# Learned estimates of DFT results for materials that may not exist (not calculations)

| Formula | Space group | Theory | Result |
|---|---|---|---|
| Au2 Ga2 Mg5 | C2/m, monoclinic | ML-DFT-r2SCAN | plasma frequency 5.4 eV |
| YCoPd | Imma | ML-DFT-r2SCAN | plasma frequency 3.1 eV |
| Al15 Hf3 Y2 Zn8 | R3m, rhombohedral | ML-DFT-r2SCAN | plasma frequency 3.3 eV |
| Au5 Sn2 Sr4 Zn1 | P4/mmm, tetragonal | ML-DFT-r2SCAN | plasma frequency 4.0 eV |
| Ag5 Nb3 | P-1, triclinic | ML-r2SCAN, from the Fermi surface | mean plasma frequency 4.0 eV |
| S1 Sc3 Se3 | P2_1/m, monoclinic | ML-r2SCAN+rVV10 | plasma frequency 2.7 eV |
| Ca3 Ga1 O1 | Pm-3m, cubic | ML-r2SCAN+rVV10, from the Fermi surface | mean plasma frequency 3.4 eV |
| Fe1 Nb4 Se8 | P6_3/mmc, hexagonal | ML-r2SCAN+rVV10 | plasma frequency 1.6 eV |
| Ir3 Pa1 | Pm-3m, cubic | ML-r2SCAN+rVV10, from the Fermi surface | mean plasma frequency 5.7 eV |
| Fe2 Mo1 P4 Pt10 Si2 V5 | P-4m2, tetragonal | ML-DFT-r2SCAN | plasma frequency 2.1 eV |
| Hf4AlSi4 | C2/m | ML-DFT-r2SCAN | plasma frequency 3.5 eV |
| Hf5InTc3N5 | P4mm | ML-DFT-r2SCAN | plasma energy in r2SCAN 3.7 eV |